# Estimates from a network trained on simulations for materials that may not exist (not first-principles results)

* Sc4Sn2As3O2 [I4/mmm, tetragonal]: ML-DFT-r2SCAN elastic stiffness constant C33 115 GPa
* Ac2OI3 [C2/m]: ML-r2SCAN+rVV10 estimated minimum vertical band gap in the presence of SOC 0.9 eV